Neural-network predictions for real and hypothetical materials (not simulated directly):

| formula | space group | system | method | surface energy [J/m²] |
|---|---|---|---|---|
| Ga₁₅AuIr₂₄La₈ | #35 | (111)-oriented surface | ML-r2SCAN | 1.7 |